Surrogate-model predictions

tetragonal CoGa₃(111)/orthorhombic MgB₄(100) interface
functional: estimated r2SCAN+rVV10
remark: this method failed a lab check: work of separation
work of separation: 1.61 J/m²

Pm-3m YAg(110) on Fd-3m YNi2(110)
functional: estimated r2SCAN+rVV10
work of separation: 3.06 J/m²

orthorhombic YCrO₃(001)/orthorhombic YAlO₃(001) interface
functional: estimated r2SCAN+rVV10
work of separation: 3.84 J/m²

hexagonal NbSe₂(0001)/tetragonal AgAlS₂(103) interface
functional: estimated r2SCAN+rVV10
remark: this method failed a lab check: work of separation
work of separation: 0.29 J/m²

hexagonal Cd(0001)/cubic V₃Sb(111) interface
functional: estimated r2SCAN+rVV10
work of separation: 2.21 J/m²

P6/mmm TiB2(10-12) on P213 CoSi(100)
functional: estimated r2SCAN+rVV10
work of separation: 3.94 J/m²

orthorhombic RuSb₂(101)/tetragonal CaO₂(001) interface
functional: estimated r2SCAN+rVV10
work of separation: 1.55 J/m²

cubic TmN(100)/orthorhombic SrCaSi(100) interface
functional: estimated r2SCAN+rVV10
work of separation: 0.87 J/m²

cubic FeNi₃(100)/trigonal PdTe₂(0001) interface
functional: estimated r2SCAN+rVV10
work of separation: 2.34 J/m²

Pnma Nb2C(201) on P4/mmm PdHg(101)
functional: estimated r2SCAN+rVV10
work of separation: 3.03 J/m²

Pm-3m BaNbO3(111) on P2/c ZnWO4(110)
functional: estimated r2SCAN+rVV10
remark: this method failed a lab check: work of separation
work of separation: 2.83 J/m²

I4/mcm TiSb2(110) on Fm-3m AgBr(100)
functional: estimated r2SCAN+rVV10
remark: this method failed a lab check: work of separation
work of separation: 1.14 J/m²

cubic InP(110)/orthorhombic CaZrO₃(010) interface
functional: estimated r2SCAN+rVV10
work of separation: 0.61 J/m²

P6/mmm ScB2(0001) on R-3m SmSI(0001)
functional: estimated r2SCAN+rVV10
remark: this method failed a lab check: work of separation
work of separation: 0.98 J/m²

rhombohedral NaNO₃(0001)/rhombohedral AlF₃(10-11) interface
functional: estimated r2SCAN+rVV10
work of separation: 0.96 J/m²

P63/mmc Ti(0001) on P-3m1 HfTe2(0001)
functional: estimated r2SCAN+rVV10
work of separation: 1.74 J/m²

hexagonal Cr₂AlC(0001)/orthorhombic ZrGe₂(021) interface
functional: estimated r2SCAN+rVV10
work of separation: 3.87 J/m²

Pnma GeS(100) on P63mc BeO(10-10)
functional: estimated r2SCAN+rVV10
work of separation: 0.5 J/m²

cubic HoTl(111)/rhombohedral Bi(0001) interface
functional: estimated r2SCAN+rVV10
work of separation: 1.54 J/m²

tetragonal ScVO₄(110)/tetragonal TbPO₄(110) interface
functional: estimated r2SCAN+rVV10
work of separation: 1.54 J/m²

R-3m As(0001) on P42/m La2Pd2O5(100)
functional: estimated r2SCAN+rVV10
remark: this method failed a lab check: work of separation
work of separation: 0.63 J/m²

cubic ZrIr₃(100)/hexagonal YSi₂(10-10) interface
functional: estimated r2SCAN+rVV10
work of separation: 6.63 J/m²

hexagonal WC(10-10)/cubic ZnS(110) interface
functional: estimated r2SCAN+rVV10
remark: this method failed a lab check: work of separation
work of separation: 0.9 J/m²

rhombohedral NiS(10-11)/cubic LiZn(100) interface
functional: estimated r2SCAN+rVV10
work of separation: 2.13 J/m²